Estimated by a model fitted to DFT

Crystal  Case  Functional  Remark  Result
ferroelectric orthorhombic HfO2  pair made of F replacing O and a Cr interstitial defect (F(O)–Cr(i))  ML-estimated HSE06 hybrid DFT  shallow levels aren't counted  transition level above valence band (+3/+2) 2.83 eV
4H-SiC  pair made of N replacing C and a Li interstitial defect (N(C)–Li(i))  estimated HSE06 hybrid DFT  shallow levels aren't counted  transition level above valence band (+2/0) 2.28 eV